Q: What does ML-r2SCAN+rVV10 with HSE06 band edges give for a film of In2O3(100) on PbS(100)?
A: The hole barrier from In2O3 into PbS is -2.86 eV.

Q: What does ML-r2SCAN+rVV10 with HSE06 band edges give for a film of Sr2TiO4(001) on Ba2PdF6(100)?
A: The hole barrier from Sr2TiO4 into Ba2PdF6 is 1.36 eV.

Q: What does ML-r2SCAN+rVV10 with HSE06 band edges give for Immm K2PtS2(001) on P-4m2 Si3Ge(110) [diamond structure (100)]?
A: The hole barrier from K2PtS2 into Si3Ge is -0.78 eV.

Task: estimate the ML-r2SCAN+rVV10 with HSE06 band edges result for a film of ZnP2(001) on trigonal SiO2(10-10).
Answer: hole barrier from ZnP2 into SiO2 3.13 eV

Q: What does ML-r2SCAN+rVV10 with HSE06 band edges give for a film of BiOI(001) on NaRhO2(0001)?
A: The hole barrier from BiOI into NaRhO2 is -1.63 eV.

Task: estimate the ML-r2SCAN+rVV10 with HSE06 band edges result for a film of CaPdF6(01-12) on B6O(01-12).
Answer: hole barrier from CaPdF6 into B6O -2.44 eV

Task: estimate the ML-r2SCAN+rVV10 with HSE06 band edges result for a film of CrCl3(0001) on RbMnF3(100).
Answer: hole barrier from CrCl3 into RbMnF3 -1.68 eV

Q: What does ML-r2SCAN+rVV10 with HSE06 band edges give for a film of SrBr2(001) on cubic CdSe(100)?
A: The hole barrier from SrBr2 into CdSe is -1.51 eV.

Q: What does ML-r2SCAN+rVV10 with HSE06 band edges give for a film of NaCl(100) on Bi2Se3(0001)?
A: The hole barrier from NaCl into Bi2Se3 is -1.80 eV.

Task: estimate the ML-r2SCAN+rVV10 with HSE06 band edges result for a film of PbSe(100) on CaF2(111).
Answer: hole barrier from PbSe into CaF2 5.25 eV

Task: estimate the ML-r2SCAN+rVV10 with HSE06 band edges result for a film of WSe2(0001) on ZnSe(111)B, fit 2.
Answer: hole barrier from WSe2 into ZnSe -0.07 eV

Q: What does ML-r2SCAN+rVV10 with HSE06 band edges give for R-3m Bi2Te2S(0001) on Fddd Ag2SO4(111)?
A: The hole barrier from Bi2Te2S into Ag2SO4 is 0.44 eV.

Task: estimate the ML-r2SCAN+rVV10 with HSE06 band edges result for a film of SrS(100) on Lu2Sn2O7(110).
Answer: hole barrier from SrS into Lu2Sn2O7 1.67 eV

Q: What does ML-r2SCAN+rVV10 with HSE06 band edges give for a film of CaPtO3(110) on Rb2PtS2(011), fit 2?
A: The hole barrier from CaPtO3 into Rb2PtS2 is -0.43 eV.

Q: What does ML-r2SCAN+rVV10 with HSE06 band edges give for a film of BeTe(110) on TiO2(101) (P42/mnm)?
A: The hole barrier from BeTe into TiO2 is 2.73 eV.

Q: What does ML-r2SCAN+rVV10 with HSE06 band edges give for a film of ZnO(11-20) on GaAs(110)?
A: The hole barrier from ZnO into GaAs is -2.07 eV.

Task: estimate the ML-r2SCAN+rVV10 with HSE06 band edges result for a film of YPtSb(100) on cubic SrZrO3(100).
Answer: hole barrier from YPtSb into SrZrO3 4.01 eV

Task: estimate the ML-r2SCAN+rVV10 with HSE06 band edges result for a film of KMgF3(100) on InGaO3(11-20).
Answer: hole barrier from KMgF3 into InGaO3 -2.75 eV

Task: estimate the ML-r2SCAN+rVV10 with HSE06 band edges result for a film of Ge(100) on Li2CN2(100).
Answer: hole barrier from Ge into Li2CN2 2.60 eV

Task: estimate the ML-r2SCAN+rVV10 with HSE06 band edges result for a film of MnO2(110) on cubic C(111), fit 2.
Answer: hole barrier from MnO2 into C 0.27 eV

Task: estimate the ML-r2SCAN+rVV10 with HSE06 band edges result for a film of cubic LaAlO3(110) on CaZn2P2(10-11).
Answer: hole barrier from LaAlO3 into CaZn2P2 -3.72 eV

Task: estimate the ML-r2SCAN+rVV10 with HSE06 band edges result for a film of SrGd2O4(001) on Ga2AsP(100) [zincblende (110)] (remark: 4f levels left out).
Answer: hole barrier from SrGd2O4 into Ga2AsP -2.51 eV

Task: estimate the ML-r2SCAN+rVV10 with HSE06 band edges result for Fm-3m SrTe(100) on F-43m ZnS(110).
Answer: hole barrier from SrTe into ZnS 1.23 eV

Task: estimate the ML-r2SCAN+rVV10 with HSE06 band edges result for a film of BiOBr(001) on KDyS2(10-14) (remark: 4f levels left out).
Answer: hole barrier from BiOBr into KDyS2 -2.32 eV